Estimates for ideal, clean interfaces

ML-predicted r2SCAN+rVV10 run on ThRh3 (110) grown on NbB (010) finished: work of separation = 5.4 J/m²
ML-predicted r2SCAN+rVV10 run on MgO (100) grown on KDyS2 (10-14) finished: work of separation = 0.6 J/m²
ML-predicted r2SCAN+rVV10 run on Fd-3m TiW(100) [bcc (100)] on I4/mcm Ta2Si(211) finished: work of separation = 4.2 J/m²
ML-predicted r2SCAN+rVV10 run on IrO2 (100) grown on ZnSe2 (110) (remark: this method failed a lab check: work of separation) finished: work of separation = 1.6 J/m²
ML-predicted r2SCAN+rVV10 run on R3m NiS(11-20) on I41/amd Mo2N(100) finished: work of separation = 2.4 J/m²
ML-predicted r2SCAN+rVV10 run on P63/mmc Os(10-10) on I4/mcm TiSb2(101) finished: work of separation = 3.5 J/m²
ML-predicted r2SCAN+rVV10 run on hexagonal NbN (10-10) grown on PrMg (110) finished: work of separation = 2.6 J/m²
ML-predicted r2SCAN+rVV10 run on PtSn (10-10) grown on VN (100) finished: work of separation = 1.1 J/m²
ML-predicted r2SCAN+rVV10 run on TiSi (001) grown on Y4C5 (110) finished: work of separation = 2.8 J/m²
ML-predicted r2SCAN+rVV10 run on R-3 MgPSe3(0001) on P63/mmc K3P(10-10) finished: work of separation = 0.4 J/m²
ML-predicted r2SCAN+rVV10 run on ZrMo2 (100) grown on Cr5B3 (001) finished: work of separation = 5.4 J/m²
ML-predicted r2SCAN+rVV10 run on Ni2In3 (0001) grown on CaMg2N2 (0001) (remark: this method failed a lab check: work of separation) finished: work of separation = 1 J/m²